Estimated by a model fitted to DFT

ML-predicted HSE06 gives Sb atom at an interstitial site carrying total charge +3 in Sc2O3 (bixbyite) a migration enthalpy of 1.84 eV.

surrogate r2SCAN predicts that As(i) in the +1 charge state in LaAlO3 (rhombohedral) has an energy barrier for diffusion (excluding formation) of 1.36 eV.